Calculated results with some random noise added

{"compound": "zinc-blende GaP", "space_group": "F-43m", "system": "S on P's site next to a vacancy of Ga", "method": "approximate HSE06", "remark": "at or just beyond a band edge in HSE06", "(0/+) level relative to the valence band maximum [eV]": 0.01}
{"compound": "AlN", "system": "complex of a Zr atom occupying an Al lattice site and a N vacancy defect", "method": "approximate HSE06", "association energy ((Zr_Al-Vac_N)[0] from Zr_Al[0] + Vac_N[0], positive if bound) [eV]": 2.39}
{"compound": "baddeleyite (ZrO₂)", "system": "complex of a C atom occupying an O lattice site and an Y atom occupying a Zr lattice site", "method": "approximate HSE06", "remark": "C_O–Y_Zr(+5) may not be converged; C_O(+6) may not be converged; the host may rearrange around Y_Zr(+1)", "association energy (Fermi level at the host's own trapped hole's level, positive if bound) [eV]": 0.85}
{"compound": "ferroelectric orthorhombic HfO₂", "system": "complex of a Si atom occupying a Hf lattice site and H at an interstitial site", "method": "approximate HSE06", "(−/+) level's depth below the conduction band minimum [eV]": 2.43}
{"compound": "wurtzite GaN", "space_group": "P63mc", "system": "Ca on Ga's site next to interstitial H", "method": "approximate HSE06", "(0/+) level relative to the valence band maximum [eV]": -0.03}
{"compound": "GaAs", "system": "complex of a Cu atom occupying a Ga lattice site and an In atom occupying a Ga lattice site", "method": "approximate HSE06", "association energy ((Cu_Ga-In_Ga)[2−] from Cu_Ga[2−] + In_Ga[0], positive if bound) [eV]": -0.05}
{"compound": "α-Al₂O₃", "space_group": "R3̄c", "system": "complex of a F atom occupying an O lattice site and a Zn atom occupying an Al lattice site", "method": "approximate HSE06", "association energy (Fermi energy at the conduction band edge, positive if bound) [eV]": 0.46}
{"compound": "β-Ga₂O₃", "system": "complex of a Ca atom occupying a Ga lattice site and a Li atom occupying a Ga lattice site", "method": "approximate HSE06", "remark": "the host may rearrange around Ca_Ga–Li_Ga(+1)", "donor ionization energy (0/+) [eV]": 3.12}
{"compound": "bixbyite Y₂O₃", "system": "interstitial He diffusion, q=0", "method": "approximate r2SCAN", "energy barrier for three-dimensional migration [eV]": 0.99}
{"compound": "Si", "system": "complex of a substitutional C dopant and a substitutional In dopant", "method": "approximate HSE06", "association energy ((C_Si-In_Si)[−] from C_Si[0] + In_Si[−], positive if bound) [eV]": 0.96}
{"compound": "α-quartz SiO2", "space_group": "P3221", "system": "interstitial H", "method": "approximate HSE06", "(−/+) level relative to the valence band maximum [eV]": 4.51}
{"compound": "ZnO", "system": "complex of a Na atom occupying a Zn lattice site and a S atom occupying an O lattice site", "method": "approximate HSE06", "remark": "Na_Zn–S_O(+5) can rearrange into a lower defect; the host may rearrange around Na_Zn–S_O(+5); Na_Zn–S_O(+5) may not be converged", "(3+/5+) level relative to the valence band maximum [eV]": 0.34}
{"compound": "diamond-cubic C", "system": "interstitial F diffusion, q=-1", "method": "approximate r2SCAN", "remark": "r2SCAN's barrier changed by -0.70 eV from the smaller supercell to the larger, so it may not be converged in the cell's size; At the highest saddle the closed shell isn't the lowest electronic state", "energy barrier for three-dimensional migration [eV]": 1.36}
{"compound": "4H-SiC", "system": "complex of a Mg atom occupying a Si lattice site and a Si vacancy defect", "method": "approximate HSE06", "remark": "Mg_Si–v_Si(+2) can rearrange into a lower defect; Mg_Si–v_Si can rearrange into a lower defect; at or just beyond a band edge in HSE06", "(+/2+) level's depth below the conduction band minimum [eV]": 3.29}
{"compound": "α-SnO", "space_group": "P4/nmm", "system": "Na on Sn's site next to a vacancy of O", "method": "approximate HSE06", "association energy (Fermi energy at the conduction band edge, positive if bound) [eV]": 0}
{"compound": "cubic Sc₂O₃", "space_group": "Ia3̄", "system": "complex of a Si atom occupying a Sc lattice site and a Zr atom occupying a Sc lattice site", "method": "approximate HSE06", "(2−/−) level relative to the valence band maximum [eV]": 5.63}
{"compound": "rhombohedral LaAlO₃", "system": "interstitial Cu diffusion, q=+2, unpaired electrons: 1", "method": "approximate HSE06", "energy barrier for three-dimensional migration [eV]": 2.25}
{"compound": "ZnTe", "system": "interstitial Ge diffusion, q=0", "method": "approximate r2SCAN", "remark": "The lowest form's or the saddle's largest moves, in the smaller cell and then in HSE06, add up to over 0.8 Å, so HSE06's value is less sure", "energy barrier for three-dimensional migration [eV]": 0.77}
{"compound": "rutile SnO₂", "space_group": "P4₂/mnm", "system": "complex of a F atom occupying an O lattice site and a Ga atom occupying a Sn lattice site", "method": "approximate HSE06", "association energy ((F_O-Ga_Sn)[+] from F_O[+] + Ga_Sn[0], positive if bound) [eV]": 1}
{"compound": "tetragonal HfSiO₄", "space_group": "I4₁/amd", "system": "complex of an Al atom occupying a Si lattice site and a N atom occupying an O lattice site", "method": "approximate HSE06", "remark": "Al_Si–N_O(+6) has rearranged away from the named sites; Al_Si–N_O(+6) may not be converged; N_O(+5) may not be converged; the host may rearrange around N_O(+5)", "association energy (Fermi energy at the valence band edge, positive if bound) [eV]": 4.66}
{"compound": "bixbyite In2O3", "space_group": "Ia-3", "system": "Zn on In's site next to interstitial F", "method": "approximate HSE06", "remark": "Zn_In–F_i can rearrange into a lower defect; F_i can rearrange into a lower defect", "association energy ((Zn_In-Fᵢ)[2−] from Zn_In[−] + Fᵢ[−], positive if bound) [eV]": 0.02}
{"compound": "TiN", "space_group": "Fm-3m", "system": "O migration by the vacancy mechanism, rock-salt, on N's site, paired with a vacancy of N", "method": "approximate r2SCAN", "energy barrier for three-dimensional migration [eV]": 3.1}
{"compound": "c-BN", "system": "complex of a S atom occupying a N lattice site and a S atom occupying a N lattice site", "method": "approximate HSE06", "association energy (neutral pair from neutral constituents, positive if bound) [eV]": 0.57}
{"compound": "monoclinic ordered Hf₀.₅Zr₀.₅O₂", "space_group": "Pc", "system": "complex of an Al atom occupying a Hf lattice site and a Ga atom occupying a Hf lattice site, alloy in an ordered configuration", "method": "approximate HSE06", "remark": "some electrons of Al_Hf–Ga_Hf(-4) may be the host's own; Al_Hf–Ga_Hf(-4) may not be converged; some electrons of Ga_Hf(-3) may be the host's own; the host may rearrange around Ga_Hf(-3)", "association energy ((Al_Hf-Ga_Hf)[4−] from Al_Hf[−] + Ga_Hf[3−], positive if bound) [eV]": 0.2}